Properties predicted by machine learning for materials that may not exist (not simulated directly)

With ML-r²SCAN with HSE06 band edges, we obtain for Pd on GaN(0001) (remark: this method failed a lab check) an electron injection barrier of 1.47 eV.
Calculations on Rh3Ga2Sn [P4/mmm] with ML-r2SCAN yield a ΔEf of -0.57 eV atom⁻¹.
Calculations on Ag2IrAu [Fm-3m] with ML-r2SCAN yield a ΔEf of 0.23 eV atom⁻¹.
With ML-r²SCAN+rVV10, we obtain for the (1 0 0) facet of SrTe [Fm-3m] a surface energy per unit area of 0.43 J/m2.
Calculations on Ta2FePt [P4/mmm] with ML-r2SCAN yield a shear modulus of 79 GPa.
Calculations on the (01-15) facet of ZrTi2Nb4 [R-3m] with ML-r2SCAN yield a surface energy per unit area of 2.01 J/m2.
Calculations on Zn-site vanadium in BaZn2(PO4)2 [P21/c] with ML-r²SCAN with HSE06 band edges (remark: further charges may be stable) yield a (0/1+) CTL above the VBM of 3.95 eV.
Calculations on Al0.75Ga0.25As0.5625Sb0.4375/In0.9375Ga0.0625As0.9375Sb0.0625 grown on MgS0.3125Se0.6875(001) with ML-HSE06 with spin–orbit coupling (remark: this method failed a lab check) yield a conduction band lineup (In0.9375Ga0.0625As0.9375Sb0.0625 measured from Al0.75Ga0.25As0.5625Sb0.4375) of -1.10 eV.
With ML-r²SCAN+U, we obtain for NiWSiO6 [Pna21] (remark: without LO-TO splitting) an ω_max(Γ) of 983 cm⁻¹.
With an ML model of the study of adsorption in HSE06+D4 (starting from r²SCAN+rVV10's structures), we obtain for the (0 0 1) facet of Mg2Fe6NiSe12O48 [P-1] an adsorption energy of sulfur from HSE06 with the D4 dispersion correction of 0.88 eV.
Calculations on CsBe2GaF8 [R-3m] with ML-r2SCAN (remark: without LO-TO splitting) yield an ω_max(Γ) of 919 cm⁻¹.
With ML-HSE06, we obtain for Rb6OSeF2 [R-3] a predicted band gap of 2.21 eV.
With ML-r²SCAN+U, we obtain for NiLaO(VO4) [Pnma] (for T = 300 K) a lattice thermal conductivity κ_pure of isotopically pure material of 3.5 W m-1 K-1.
With ML-r²SCAN+rVV10, we obtain for AgTh3 [C2/m] an incompressibility of 68 GPa.
With ML-r²SCAN+rVV10 with HSE06 band edges, we obtain for TlBiS2(10-14) [R-3m] on a Ba2PdF6(100) [Cmce] substrate a valence band lineup (TlBiS2 measured from Ba2PdF6) of 2.77 eV.
With ML-r²SCAN+rVV10, we obtain for ZnGe4Te3Se2 [P-1] a mh of 0.33 m_e.
With ML-r²SCAN+rVV10, we obtain for Ca2Ge(011) [Pnma] on HfGe2(001) [Cmcm] (remark: this method failed a lab check) an ideal work of separation of 1.59 J/m2.
Calculations on F vacancy in VOF3 [P21/c] with ML-r²SCAN+rVV10 with HSE06 band edges (remark: further charges may be stable) yield a (0/1+) CTL above the VBM of 3.39 eV.
Calculations on Ti6MnAu5 [Immm] with ML-r2SCAN yield a plasma energy ħω_p of 3.47 eV.
Calculations on BaY2Si2O7F2 [P-1] with ML-r2SCAN yield a predicted band gap of 5.90 eV.
With ML-r²SCAN with hybrid band edges, we obtain for single-layer WS2 with an amorphous P2Ti2O9 overlayer (remark: a learned potential made the glass; this method failed a lab check) a conduction band offset (P2Ti2O9 minus WS2) of 0.26 eV.
Calculations on La8Sb2Pt3 [C2/m] with ML-r2SCAN yield a plasma energy ħω_p of 1.71 eV.
With ML-HSE06, we obtain for the point defect N_Li in LiBe7Nb6N15 [P-4b2] (remark: further charges may be stable) a (0/1+) CTL above the VBM of 1.25 eV.
With ML-r²SCAN+U+rVV10, we obtain for Sr3Cr6Co2CuO14 [Cm] a predicted band gap of 1.71 eV.
Calculations on Ru(0001) on Ta2O5(100) (B-type pentoxide structure) with ML-r²SCAN+rVV10 with HSE06 band edges yield an electron injection barrier of 1.21 eV.
Calculations on bilayer AlSnTe with ML-r²SCAN+rVV10 (remark: this method failed a lab check) yield a W_sep of 0.234 J/m2.
Calculations on AgScP2O7 [P21/c] with ML-r²SCAN+U yield a shear modulus of 35.1 GPa.
Calculations on HgMgS (12.5% Hg)/GaAs grown on GaAs(001) with ML-HSE06 with spin–orbit coupling (remark: this method failed a lab check) yield a valence band lineup (Hg0.125Mg0.875S measured from GaAs) of -2.04 eV.
With ML-r2SCAN, we obtain for MnPt3 on AlGaN2(000-1) a specific interface energy γi of 1.70 J/m2.
With ML-r²SCAN+rVV10, we obtain for K2TlBiSO2 [P-1] a ΔEf of -1.24 eV atom⁻¹.
With ML-DD-RSH-CAM, we obtain for interstitial H in Hf3Sn2Se8 [C2/m] (remark: further charges may be stable) a (0/1+) CTL above the VBM of 0.90 eV.
Calculations on Hf2Ge(101) [I4/mcm] on LaAsTe(001) [Pnma] with ML-r²SCAN+rVV10 (remark: this method failed a lab check) yield an ideal work of separation of 1.79 J/m2.